Estimates for ideal, clean interfaces

According to ML-r2SCAN+rVV10, the tetragonal MgF2 (100)/orthorhombic GeSe (100) interface has a separation work of 0.2 J m⁻².

At the ML-r2SCAN+rVV10 level, P42/mnm SnO2(110) on Fd-3m Ge(110) shows a separation work of 1.8 J m⁻².

According to ML-r2SCAN+rVV10, the B2 ErMg (100)/tetragonal Zr3Te (100) interface has a separation work of 2.3 J m⁻².

According to ML-r2SCAN+rVV10, the cubic LaPd3 (110)/cubic V3Sb (110) interface has a separation work of 4.2 J m⁻².

At the ML-r2SCAN+rVV10 level, the cubic Nb3Al2C (110)/cubic PtAl (110) interface shows a separation work of 4.2 J m⁻².

At the ML-r2SCAN+rVV10 level, the cubic SrPd2 (110)/cubic GaN (110) interface (remark: this method failed a lab check: work of separation) shows a separation work of 2.1 J m⁻².

At the ML-r2SCAN+rVV10 level, the tetragonal FePt (001)/AlB2-type ThNi2 (10-10) interface shows a separation work of 4.7 J m⁻².

According to ML-r2SCAN+rVV10, P6422 TaSi2(0001) on F-43m BeTe(100) (remark: this method failed a lab check: work of separation) has a separation work of 1.7 J m⁻².

According to ML-r2SCAN+rVV10, the perovskite KTaO3 (100)/rock-salt KF (100) interface has a separation work of 0.3 J m⁻².

At the ML-r2SCAN+rVV10 level, C2/c GdNbO4(010) on I4/mmm Ca2ZnN2(110) shows a separation work of 0.7 J m⁻².

According to ML-r2SCAN+rVV10, the bct Pa (110)/cubic NbN (100) interface has a separation work of 3.1 J m⁻².

At the ML-r2SCAN+rVV10 level, R-3m CdCN2(01-12) on R-3c GaF3(01-12) shows a separation work of 0.6 J m⁻².

According to ML-r2SCAN+rVV10, the MAX-phase Ti2AlN (0001)/rhombohedral BaTiO3 (11-20) interface (remark: this method failed a lab check: work of separation) has a separation work of 2.6 J m⁻².

At the ML-r2SCAN+rVV10 level, the orthorhombic CuTe (001)/tetragonal Cu2ZnGeSe4 (101) interface (remark: this method failed a lab check: work of separation) shows a separation work of 0.2 J m⁻².

According to ML-r2SCAN+rVV10, P-4m2 InGaAs2(100) [zincblende (110)] on Fd-3m C(110) has a separation work of 2.1 J m⁻².

According to ML-r2SCAN+rVV10, the cubic LaPt2 (110)/perovskite KMgH3 (110) interface (remark: this method failed a lab check: work of separation) has a separation work of 1.6 J m⁻².

At the ML-r2SCAN+rVV10 level, the cubic Ir (100)/cubic TlBr (110) interface (remark: this method failed a lab check: work of separation) shows a separation work of 1.3 J m⁻².

According to ML-r2SCAN+rVV10, the cubic LuMg (111)/tetragonal BiOCl (001) interface (remark: this method failed a lab check: work of separation) has a separation work of 0.9 J m⁻².

At the ML-r2SCAN+rVV10 level, the tetragonal FeNi (100)/hexagonal InN (10-10) interface (remark: this method failed a lab check: work of separation) shows a separation work of 2.4 J m⁻².

At the ML-r2SCAN+rVV10 level, Pnma PtGe(011) on P-6m2 NbN(10-10) shows a separation work of 1.3 J m⁻².

According to ML-r2SCAN+rVV10, the bcc Nb (110)/CsCl-type LiTl (110) interface has a separation work of 2.1 J m⁻².

At the ML-r2SCAN+rVV10 level, the tetragonal Hf3Ge (100)/orthorhombic IrGe (011) interface shows a separation work of 4.2 J m⁻².

According to ML-r2SCAN+rVV10, the bcc V (110)/monoclinic V2O5 (001) interface (remark: this method failed a lab check: work of separation) has a separation work of 4.6 J m⁻².

According to ML-r2SCAN+rVV10, the cubic LaCd (110)/tetragonal Ga2AsP (100) [zincblende (110)] interface (remark: this method failed a lab check: work of separation) has a separation work of 2.1 J m⁻².

At the ML-r2SCAN+rVV10 level, Im-3m Na(110) on P63/mmc K3Bi(0001) (remark: this method failed a lab check: work of separation) shows a separation work of 0.3 J m⁻².

At the ML-r2SCAN+rVV10 level, the rock-salt KH (100)/half-Heusler DyNiSb (100) interface shows a separation work of 0.9 J m⁻².

At the ML-r2SCAN+rVV10 level, the cubic BeS (111)B/hexagonal InN (0001)A interface shows a separation work of 3.4 J m⁻².

At the ML-r2SCAN+rVV10 level, the tetragonal Ni3P (110)/rock-salt HgPo (110) interface shows a separation work of 1.7 J m⁻².

According to ML-r2SCAN+rVV10, the tetragonal TiAl (101)/α2-Ti3Al (0001) interface has a separation work of 4.3 J m⁻².

According to ML-r2SCAN+rVV10, the orthorhombic MgB7 (010)/tetragonal Ba2SnO4 (001) interface has a separation work of 1.5 J m⁻².

According to ML-r2SCAN+rVV10, P4/nmm ZrSiSe(001) on Cmcm YSi(001) has a separation work of 1 J m⁻².

At the ML-r2SCAN+rVV10 level, P21/m ZrS3(001) on R-3 ZnSnF6(01-12) shows a separation work of 0.2 J m⁻².